# ML estimates for known or invented materials (not first-principles results)

ML-r²SCAN+rVV10 with HSE06 band edges run on cubic magnesium dioxide, antisite magnesium on the oxygen sublattice (MgO), in the growth that favours it most (remark: further charges may be stable) finished: energy of defect formation with the Fermi level at the gap centre = 5.1 eV
ML-r²SCAN with HSE06 band edges run on Al2Ca(BO3)2F2 [I41/amd], B vacancy, in the growth that favours it most (remark: further charges may be stable) finished: energy of defect formation with the Fermi level at the gap centre = 4.4 eV